- SrBiBS4 (space group No. 11): ML-DFT-r2SCAN mean lattice thermal conductivity with one isotope of each element at 300 K by the Boltzmann equation in r2SCAN 1.06 W/(m K)
- Ba3SiF10 (space group No. 63), absolute temperature 300 K: ML-DFT-r2SCAN isotopically pure lattice thermal conductivity 0.86 W/(m K)
- Zn2SeTe (space group No. 156): ML-DFT-r2SCAN mean lattice thermal conductivity with one isotope of each element at 300 K by the Boltzmann equation in r2SCAN 12.3 W/(m K)
- MnVF5·2H2O (space group No. 74), absolute temperature 300 K: ML-r2SCAN+U isotopically pure lattice thermal conductivity 2.60 W/(m K)
- ZnInBAs2Se (space group No. 8), temperature: 300: ML-DFT-r2SCAN mean lattice thermal conductivity with one isotope of each element at 300 K by the Boltzmann equation in r2SCAN 10.8 W/(m K)
- RbKMg2P2 (space group No. 99), absolute temperature 300 K: ML-r2SCAN+rVV10 isotopically pure lattice thermal conductivity 3.8 W/(m K)
- Cu3TaSe4 (space group No. 215): ML-r2SCAN+rVV10 mean lattice thermal conductivity with one isotope of each element at 300 K by the Boltzmann equation in r2SCAN 5.5 W/(m K)
- Hf4VAs3O18 (space group Cc): ML-DFT-r2SCAN mean lattice thermal conductivity with one isotope of each element at 300 K by the Boltzmann equation in r2SCAN 2.19 W/(m K)
- Ba2AuLaO6 (space group Fm-3m), at 300 K: ML-DFT-r2SCAN isotopically pure lattice thermal conductivity 2.56 W/(m K)
- SrCaAg2P2 (space group No. 164), absolute temperature 300 K: ML-DFT-r2SCAN isotopically pure lattice thermal conductivity 2.61 W/(m K)
- ZnPbO3 (space group No. 148), absolute temperature 300 K: ML-DFT-r2SCAN isotopically pure lattice thermal conductivity 4.2 W/(m K)
- MgCr2S4 (space group Fd-3m), at 300 K: ML-DFT-r2SCAN isotopically pure lattice thermal conductivity 21.4 W/(m K)
- Mg3HgSe4 (space group No. 31), temperature: 300: ML-r2SCAN+rVV10 mean lattice thermal conductivity with one isotope of each element at 300 K by the Boltzmann equation in r2SCAN 2.34 W/(m K)
- Ag3TaS4 (space group No. 215), absolute temperature 300 K: ML-r2SCAN+rVV10 isotopically pure lattice thermal conductivity 1.87 W/(m K)
- CdAl4As4S (space group No. 44), temperature: 300: ML-DFT-r2SCAN mean lattice thermal conductivity with one isotope of each element at 300 K by the Boltzmann equation in r2SCAN 16.1 W/(m K)
- YScNiO4 (space group P4122), at 300 K: ML-r2SCAN+U isotopically pure lattice thermal conductivity 9.3 W/(m K)
- Sc2Si4O11 (space group No. 15), absolute temperature 300 K: ML-DFT-r2SCAN isotopically pure lattice thermal conductivity 4.6 W/(m K)
- Ba4Cd2Ga3As7 (space group No. 216), temperature: 300: ML-DFT-r2SCAN mean lattice thermal conductivity with one isotope of each element at 300 K by the Boltzmann equation in r2SCAN 1.12 W/(m K)
- TeO3 (space group P212121), at 300 K: ML-DFT-r2SCAN isotopically pure lattice thermal conductivity 15.3 W/(m K)
- LiH2Pb2BrClO3 (space group Cm), at 300 K: ML-DFT-r2SCAN isotopically pure lattice thermal conductivity 1.08 W/(m K)
- HfTa8Co8AuGe9 (space group No. 157), temperature: 300: ML-DFT-r2SCAN mean lattice thermal conductivity with one isotope of each element at 300 K by the Boltzmann equation in r2SCAN 15.0 W/(m K)
- GeAs2Se4 (space group No. 84): ML-r2SCAN+rVV10 mean lattice thermal conductivity with one isotope of each element at 300 K by the Boltzmann equation in r2SCAN 1.11 W/(m K)
- HgBeO2 (space group No. 122): ML-DFT-r2SCAN mean lattice thermal conductivity with one isotope of each element at 300 K by the Boltzmann equation in r2SCAN 2.64 W/(m K)
- Rb4Zn7Sn6Sb10 (space group No. 161), temperature: 300: ML-DFT-r2SCAN mean lattice thermal conductivity with one isotope of each element at 300 K by the Boltzmann equation in r2SCAN 0.55 W/(m K)
- SmB3S6 (space group Pca21), temperature: 300: ML-DFT-r2SCAN mean lattice thermal conductivity with one isotope of each element at 300 K by the Boltzmann equation in r2SCAN 3.8 W/(m K)
- AgSnO(AsO4) (space group No. 15), absolute temperature 300 K: ML-DFT-r2SCAN isotopically pure lattice thermal conductivity 2.21 W/(m K)
- MgHgO2 (space group No. 166), absolute temperature 300 K: ML-DFT-r2SCAN isotopically pure lattice thermal conductivity 22.9 W/(m K)
- Sr9Ge4O (space group No. 87), absolute temperature 300 K: ML-DFT-r2SCAN isotopically pure lattice thermal conductivity 0.85 W/(m K)
- EuI2 (space group No. 61), absolute temperature 300 K: ML-r2SCAN+rVV10 isotopically pure lattice thermal conductivity 0.62 W/(m K)
- BaCuPaS4 (space group No. 11), absolute temperature 300 K: ML-r2SCAN+rVV10 isotopically pure lattice thermal conductivity 1.26 W/(m K)
- Al2In5Fe3Se6S4 (space group No. 2), absolute temperature 300 K: ML-DFT-r2SCAN isotopically pure lattice thermal conductivity 0.76 W/(m K)
- Cs2K2ThO4 (space group No. 2), absolute temperature 300 K: ML-DFT-r2SCAN isotopically pure lattice thermal conductivity 1.06 W/(m K)